Estimated by a model fitted to DFT

crystal	method	remark	result
Cmcm BaPd(010) on Fd-3m LaRu2(110)	ML-predicted r²SCAN+rVV10	-	work per unit area to separate the interface into two free surfaces 1.72 J m-2
Cu(111) on top of Re(10-10)	ML-predicted r²SCAN+rVV10	-	work per unit area to separate the interface into two free surfaces 4.01 J m-2
TaNi2(110) on top of Ga(001)	ML-predicted r²SCAN+rVV10	-	work per unit area to separate the interface into two free surfaces 3.19 J m-2
Tb(10-11) on top of Rb2O(111)	ML-predicted r²SCAN+rVV10	this method failed a lab check: work of separation	work per unit area to separate the interface into two free surfaces 0.86 J m-2
ZrTe3(001) on top of BaNb2O6(001)	ML-predicted r²SCAN+rVV10	this method failed a lab check: work of separation	work per unit area to separate the interface into two free surfaces 0.38 J m-2
P63/mmc Er(0001) on I41/amd Mo2N(001)	ML-predicted r²SCAN+rVV10	-	work per unit area to separate the interface into two free surfaces 3.53 J m-2
I-42d AgAlTe2(110) on Pnma CuSbS2(100)	ML-predicted r²SCAN+rVV10	-	work per unit area to separate the interface into two free surfaces 0.4 J m-2
MgPd(110) on top of AlInAs2(100) [zincblende (110)]	ML-predicted r²SCAN+rVV10	this method failed a lab check: work of separation	work per unit area to separate the interface into two free surfaces 1.44 J m-2
Pt(111) on FeB-type HfSi(111)	ML-predicted r²SCAN+rVV10	this method has passed no lab check, and failed one on pairs that react	reversible work per unit area to separate the interface into two free surfaces 4.49 J m-2
P-3m1 PtTe2(0001) on P42/mnm IrO2(101)	ML-predicted r²SCAN+rVV10	-	work per unit area to separate the interface into two free surfaces 0.86 J m-2
Sr3BiN(100) on top of GeAsSe(001)	ML-predicted r²SCAN+rVV10	-	work per unit area to separate the interface into two free surfaces 1.11 J m-2
NbIr(101) on top of HfSiO4(110)	ML-predicted r²SCAN+rVV10	this method failed a lab check: work of separation	work per unit area to separate the interface into two free surfaces 1.74 J m-2